Within ML-r2SCAN+rVV10, cubic YP (100) on a tetragonal PaAs2 (001) substrate (remark: this method failed a lab check) is found to have a work of separation W_sep of 1.05 J/m2. Within ML-DFT-r2SCAN, Gd2Pd2O5 (P42/m) (at 300 K) is found to have an isotopically pure lattice thermal conductivity of 7.2 W/m·K. Within ML-DFT-HSE06, Al(BrO3)3 (P21/c) is found to have a predicted E_gap of 5.63 eV. Within ML-r2SCAN+rVV10 with HSE06 band edges, orthorhombic GeSe (001) on top of TiO2 (100) [P42/mnm], coincidence cell 2 is found to have a hole barrier from GeSe into TiO2 of 2.80 eV.